Machine-learning estimates, not calculations

3C-SiC (F-43m), Cl on Si's site next to P on Si's site by ML-estimated HSE06 hybrid DFT -> E_b for Cl_Si• + P_Si• → (Cl_Si–P_Si)•• (energy released on pairing) -0.02 eV
zinc-blende GaAs (F-43m), Ca–Be defect pair (CaGa–BeGa) by surrogate HSE06 hybrid DFT -> E_b for Fermi level at the valence band maximum (energy released on pairing) 0.1 eV
θ-Al2O3, Ni–C defect pair (NiAl–CO) by ML-HSE06 hybrid DFT -> E_b for Fermi level at the valence band maximum (energy released on pairing) 2.06 eV
monoclinic HfO2 (P2_1/c), S–B defect pair (SO–BHf) by estimated HSE06 hybrid DFT -> E_b for B_Hf′′ + S_O× → (B_Hf–S_O)′′ (energy released on pairing) 1.85 eV
2H-WSe2 (P6_3/mmc), K–Ge defect pair (K_i–Ge_W) by ML-predicted HSE06 hybrid DFT -> E_b for Ge_W× + K_i• → (Ge_W–K_i)• (energy released on pairing) 0.12 eV
bixbyite In2O3 (Ia-3), B on In's site next to Ca on In's site by estimated HSE06 hybrid DFT -> E_b for neutral defects (energy released on pairing) 0.92 eV
alpha-quartz SiO2 (P3221), Te on O's site next to interstitial F by surrogate HSE06 hybrid DFT -> E_b for Te_O× + F_i′ → (Te_O–F_i)′ (energy released on pairing) 0.92 eV
molybdenite (MoS2) (P6_3/mmc), Si–I defect pair (SiMo–IS) by surrogate HSE06 hybrid DFT -> E_b for I_S• + Si_Mo′ → (I_S–Si_Mo)× (energy released on pairing) 0.7 eV
beta-Ga2O3 (C2/m), Mo–Cu defect pair (MoGa–CuGa) by ML-HSE06 hybrid DFT -> E_b for neutral defects (energy released on pairing) 2.47 eV
wurtzite AlN, C–Zn defect pair (C_i–Zn_Al) by ML-HSE06 hybrid DFT -> E_b for Zn_Al′ + C_i•• → (Zn_Al–C_i)• (energy released on pairing) 1.93 eV
monoclinic ZrO2 (P21/c), Lu on Zr's site next to P on Zr's site by surrogate HSE06 hybrid DFT -> E_b for Lu_Zr′ + P_Zr• → (Lu_Zr–P_Zr)× (energy released on pairing) 0.5 eV
diamond-cubic Ge, Te–Te defect pair (TeGe–TeGe) by ML-HSE06 hybrid DFT -> E_b for Te_Ge•• + Te_Ge•• + 2 e⁻ → (Te_Ge–Te_Ge)•• (energy released on pairing) -0.13 eV